Surrogate-model predictions

Q: What does estimated HSE06 give for the (N_{O}–Si_{O}) defect complex in monoclinic hafnium dioxide (space group #14)?
A: The binding energy (positive if they attract) (N_O(-1) + Si_O(-2) → N_O–Si_O(-3)) is -0.33 eV.